Zr16AlC4 (C2/m)
functional: ML-r2SCAN
cohesive energy: 6.4 eV/atom

MoWGaC (P-6m2)
functional: ML-r2SCAN
cohesive energy: 6.1 eV/atom

Ca3Al2Sn4 (C2/m)
functional: ML-r2SCAN
cohesive energy: 3.4 eV/atom

Y3Al9InP2Au24 (P4/mmm)
functional: ML-r2SCAN
cohesive energy: 3.9 eV/atom

Sc2Hf2Al (Cmcm)
functional: ML-r2SCAN
cohesive energy: 5.1 eV/atom

Ca3Pd4Ga4 (I-43m)
functional: ML-r2SCAN
cohesive energy: 3.8 eV/atom

Mo6Co5Si7 (Cmcm)
functional: ML-r2SCAN
cohesive energy: 5.4 eV/atom

La3Al2Sn3Ru2Pt3 (P1)
functional: ML-r2SCAN
cohesive energy: 5.4 eV/atom

Sr2CuGe2 (Immm)
functional: ML-r2SCAN
cohesive energy: 3.5 eV/atom

Ti4Au9Ni13 (P-6m2)
functional: ML-r2SCAN
cohesive energy: 4.4 eV/atom

Cr16SiN4 (C2/m)
functional: ML-r2SCAN
cohesive energy: 4.0 eV/atom

ordered Cs3K2.5Rb2.5AgAs3 (C2/m)
functional: ML-r2SCAN+rVV10
cohesive energy: 2.1 eV/atom

Hf3N (P2/m)
functional: ML-r2SCAN
cohesive energy: 7.0 eV/atom

Mg2HfSi3 (P-3m1)
functional: ML-r2SCAN
cohesive energy: 4.2 eV/atom

Ga4Ge3 (P63/m)
functional: ML-r2SCAN+rVV10
cohesive energy: 3.4 eV/atom

Li4Mg2ZnBi (Pc)
functional: ML-r2SCAN+rVV10
cohesive energy: 2.0 eV/atom